Provenance: each value below was estimated by a machine-learned model emulating the named method, and none was calculated or measured. Some random noise has been added.

Checked the ML-predicted HSE06 pair binding energy (neutral charge states, negative if unbound) for Nb on the N sublattice paired with an extra Pt atom between lattice sites at nearest-neighbour distance in Si2N2O and got 2.2 eV.
As for Ti occupying one C site and one Li atom in place of a host C atom side by side in diamond, the pairing energy (isolated neutral defects minus neutral pair, positive if bound) with ML-predicted HSE06 comes out at 5.95 eV.
In the case of the P-on-Sb substitution and a single Sn atom replacing Ga in adjacent positions in the zinc-blende GaSb lattice, the pair binding energy (energy of the isolated neutral defects minus that of the neutral pair) from ML-predicted HSE06 is about 0.4 eV.
Based on ML-predicted HSE06, the defect-defect binding energy for the nearest-neighbour pair of Mg occupying one Al site and a single C interstitial in α-Al2O3 (remark: all defects neutral) is estimated at 2.1 eV.
As for an extra Nb atom between lattice sites in the first coordination shell of Sc substituting for In in bixbyite In2O3, the binding energy (drop in energy from two distant neutral defects to one neutral pair) with ML-predicted HSE06 comes out at 0.7 eV.
In the ML-predicted HSE06 description of GeO2 (P42/mnm) containing W at an interstitial site and the In_Ge substitutional defect as nearest neighbours (remark: all defects neutral), the binding energy is 4.2 eV.
According to ML-predicted HSE06, the defect-defect binding energy for one Nb atom in an interstitial position next to Ru at a site normally held by Sn in litharge-type SnO (remark: all defects neutral) equals 3.87 eV.
Using ML-predicted HSE06, we find that the defect-pair binding energy for a single H interstitial and a single La atom replacing Ga side by side in Ga2O3 (C2/m) (remark: all defects neutral) is 1.0 eV.
In this work, the pair binding energy (neutral charge states, negative if unbound) for the Al_Ga substitutional defect next to a single Ta interstitial in GaAs at the ML-predicted HSE06 level is about 0.3 eV.
The ML-predicted HSE06 data give the binding energy (energy released when two neutral defects form a neutral pair) for the Si_Al substitutional defect and the Y_Al substitutional defect side by side in Al2O3 (R-3c) as about 1.0 eV.
The predicted binding energy for the 1NN complex of substitutional Bi on the P site with S on the P sublattice in zinc-blende GaP (remark: all defects neutral), using ML-predicted HSE06, is about 0.3 eV.
